Within ML-DFT (r2SCAN), CaSr4O5 (Cmc21, no. 36) is found to have a hole effective mass of 2.29 m0.

La2AsH2I (P-3m1, no. 164) was studied in ML-DFT (r2SCAN), where its hole effective mass equals 0.71 m0.

RbNdTa2O7 (P4/mmm) was studied in ML-DFT (r2SCAN), where its hole effective mass equals 2.91 m0.

Within ML-r²SCAN+rVV10, Cr2Bi4Ca3O19 (R-3, no. 148) is found to have a hole effective mass of 11.6 m0.

Within ML-DFT (r2SCAN), YPS (Pnma, no. 62) is found to have a hole effective mass of 0.78 m0.

Within ML-r²SCAN+rVV10, C7H12NO5P (P-1, no. 2) is found to have a hole effective mass of 11.0 m0.

Within ML-r²SCAN+rVV10, Ta3Mg10Na9Se11S11 (R-3, no. 148) is found to have a hole effective mass of 1.40 m0.

Within ML-r²SCAN+U, BaSr2TeO6 (P-1, no. 2) is found to have a hole effective mass of 5.0 m0.

Within ML-r²SCAN+rVV10, UPb2Cl8 (C2/m, no. 12) is found to have a hole effective mass of 13.8 m0.

MgLiPS4 (Pc, no. 7) was studied in ML-DFT (r2SCAN), where its hole effective mass equals 1.68 m0.

W3Lu2O12 (Ia-3d, no. 230) was studied in ML-DFT (r2SCAN), where its hole effective mass equals 9.9 m0.

Within ML-r²SCAN+rVV10, Ti2ZrK4Te6S2 (P-1, no. 2) is found to have a hole effective mass of 0.61 m0.